Ag2NbF8 (space group C2/m)
functional: ML-r2SCAN+rVV10
cohesive energy per atom: 4.23 eV per atom

Ge$_{3}$CuAu$_{4}$ (space group Pmmn)
functional: ML-r²SCAN
cohesive energy per atom: 3.55 eV per atom